Approximate values from a learned model

We ran ML-r2SCAN+rVV10 on RbEuBr3 [No. 8] and found that its modulus of elasticity in shear is 6.6 GPa.
We ran ML-r2SCAN+rVV10 with HSE06 band edges on a Nb3Pt(110) (Pm-3n) contact to BaZrO3(100) (Pm-3m) (remark: this method failed a lab check) and found that its n-type Schottky barrier height is 0.85 eV.
When LaGeI (2L) is calculated with ML-r2SCAN+rVV10 (remark: this method failed a lab check), the work of separation is 0.230 J/m^2.
We ran ML-r2SCAN with HSE06 band edges on an In_Ca center in Ca3In2As4 [No. 15] (in the growth environment that most promotes this defect) (remark: further charges may be stable) and found that its energy of defect formation with the Fermi level at the gap centre is 1.01 eV.